Estimates, from a fitted model

Columns: ML-estimated modulus of compression [GPa]; ML-estimated melting temperature [K]; ML-estimated average atomic volume [Å³/atom]; ML-estimated shear modulus [GPa]; ML-estimated thermal conductivity κ [W/(m K)]
KH₀.₀₅F₀.₉₅: 31.4, 1077, 18.9, 16.0, 4.2
Al₀.₆₇Fe₀.₃₃O₂H: 129, 1217, 8.6, 75, 5.0
LaCS₃F: 43.7, 1092, 20, 18.5, 1.5
Sr₂V₂O₅: 129, 2072, 12.8, 63, 3.6
Fe₂.₉₂₅Ca₀.₀₈₁Mg₀.₀₂Co₀.₀₄₉Al₁.₉Si₃O₁₂: 178, 1725, 9.6, 94, 4.3
Cd2Mo3N: 182, 1512, 15.1, 80, 11
AlTe: 27.9, 1198, 29, 15.0, 7.9
BiBaO₂F (#139): 52, 1365, 18.4, 25.2, 1.3
MgZrNbSc: 73, 1371, 22, 35.6, 17
Ho2Ti2S7: 83, 1536, 19.9, 40.1, 0.9
NiRb₂S₂ (#72): 22.9, 1115, 29, 9.9, 1.4
Cu₇₁Ge₂₉: 126, 980, 12.9, 45.1, 59
Hg₂TeO₄: 38.0, 824, 17.0, 12.8, 1.1
CoBr₃: 14.9, 503, 26, 8.9, 1.3
VNbS: 172, 2013, 15.0, 84, 12
Mo₂AlTi₂N₃: 244, 2151, 11.0, 130, 14
AlTb₂N₉: 81, 1085, 13.3, 40.8, 4.0
Mo₃Fe₃N₅: 251, 1731, 10.0, 131, 15
V₂TlBr₃O₁₃: 28.3, 622, 15.3, 16.3, 1.2
Au₄YP₁₂: 95, 1209, 18.9, 44.6, 3.0
GeMg₂S₄: 56, 1392, 20, 29.9, 2.1
Cs3SeCl7: 12.4, 761, 32, 6.2, 0.46
Sr0.8Ba0.2Al2Si2O8 (C2/c): 87, 1887, 13.6, 42.6, 2.4
Ba₂Sb₂S₃O₂: 34.0, 1186, 25, 19.5, 1.1
Ba2IrSe4: 51, 1474, 28, 21.2, 1.1
CoEuO₃: 177, 1859, 10.8, 85, 5.9
Bi₂Zr: 80, 1369, 26, 37.7, 12
In₀.₄Ga₀.₆: 50, 353, 22, 14.6, 46
LaCu₅.₃₄Fe₁.₆₆O₁₂: 164, 1347, 10.4, 72, 4.5
BiCsO₂: 24.2, 1023, 24, 11.6, 1.1
LuInGa2: 73, 1168, 20, 29.1, 46
Zn₂SrKF₇: 58, 1116, 14.0, 25.7, 1.5